| Formula | Symmetry | Method | Bulk resistivity times mean free path along the axis where the product is largest [×10⁻¹⁶ Ω m²] |
|---|---|---|---|
| Sr2RhPdN | P4/mmm | ML-DFT-r2SCAN | 73 |
| LaGePdFeSb | P4/nmm, No. 129 | ML-DFT-r2SCAN | 61 |
| Sr₂Ga₁₂Al₅ intermetallic | R-3m, No. 166 | ML-DFT-r2SCAN | 17.1 |
| HfTeSi₂ | Pmmn, No. 59 | ML-DFT-r2SCAN | 154 |